We study Br6GePbRb2, whose ML-estimated elastic constant C44 is 9 GPa.
Summary
Y0.94Sm0.06
ML-estimated C44: 24 gigapascals
Property summary for Al0.8Fe0.632Co5.688W0.88: ML-estimated C44, 160 GPa.
CLuNi2Zn2; ML-estimated elastic constant C44; 59 GPa